Rough figures, taken from calculations and perturbed at random.

In this work, the E(interstitial at interface) − E(main interface site) for an interstitial F atom at the Si0.75Ge0.25-on-Si(001) interface (1.69·10¹⁴ at./cm²) (remark: the alloy is an ordered stand-in) at the approximate hybrid DFT (HSE06) level is about 0.03 eV.
In the approximate hybrid DFT (HSE06) description of an interstitial F atom at the Si0.5Ge0.5-on-Si(001) interface (1.69·10¹⁴ at./cm²) (remark: the alloy is an ordered stand-in), the energy of an interstitial in bulk Si0.5Ge0.5 relative to the main interface site is 0.1 eV.
We consider S in place of As at the interface of Al0.5Ga0.5As on GaAs(001) (1.56×10¹⁴ per cm²), for which the approximate DFT (r2SCAN) energy difference ΔE for As-site substitution in the first GaAs atomic layer, measured from the main interface site is about 0.14 eV.
For Be in place of Al or Ga at the interface of AlAs on GaAs(001) (1.56×10¹⁴ per cm²), the energy on the Ga site in the eighth atomic layer of GaAs relative to the main interface site expected from approximate DFT (r2SCAN) is about -0.08 eV.
In this work, the energy for Si-site substitution in the Si0.5Ge0.5 interior with respect to the main interfacial site for the Si0.5Ge0.5/Si(001) heterojunction with Ga on an interfacial Ge or Si site (1.69·10¹⁴ at./cm²) (remark: the alloy is an ordered stand-in) at the approximate hybrid DFT (HSE06) level is -0.01 eV.
The approximate hybrid DFT (HSE06) prediction for the relative energy E_rel on a lattice site in the 1st atomic plane of Ge (main interface site taken as zero) of substitutional C on Ge or Si sites at the Ge/Si(111) interface (1.95·10¹⁴ at./cm²) is 0.10 eV.
Turning to Zn in place of Ge or Si at the interface of Si0.5Ge0.5 on Si(001) (1.69×10¹⁴ per cm²) (remark: the alloy is an ordered stand-in), the approximate hybrid DFT (HSE06) energy at the Si site in the second atomic layer of Si0.5Ge0.5 relative to the main interface site amounts to -0.05 eV.
